Predictions of a model fitted to DFT for known or invented materials (not first-principles results).

rhombohedral Lu$_{7}$Hf$_{7}$U$_{3}$N$_{19}$ in R$\bar{3}$m was studied in ML-DFT-r2SCAN, where its abs((N_↑ − N_↓)/(N_↑ + N_↓)) at E$_{F}$ equals 2.9 %.